Machine-learning estimates, not calculations

crystal  theory  remark  interfacial work of separation [J m⁻²]
cubic Ag (111)/rhombohedral HgIn (01-12) interface  ML-predicted r2SCAN+rVV10  -  1.53
hexagonal Sc5Si3 (10-10)/cubic GaAs (110) interface  ML-predicted r2SCAN+rVV10  this method failed a lab check: work of separation  2.14
P63/mmc Pm(0001) on Fddd TiSi2(010)  ML-predicted r2SCAN+rVV10  -  2.74
Cmc21 Mg2PN3(100) on P42/mnm MgF2(101)  ML-predicted r2SCAN+rVV10  -  1.64
cubic SrMg (110)/tetragonal MoO2 (001) interface  ML-predicted r2SCAN+rVV10  -  1.93
P-6m2 MoP(10-11) on P42/mnm IrO2(100)  ML-predicted r2SCAN+rVV10  -  3.58
trigonal Ti6O (0001)/hexagonal MgTe (10-10) interface  ML-predicted r2SCAN+rVV10  this method failed a lab check: work of separation  1.61
hexagonal Re (10-10)/orthorhombic CaCl2 (100) interface  ML-predicted r2SCAN+rVV10  this method failed a lab check: work of separation  0.68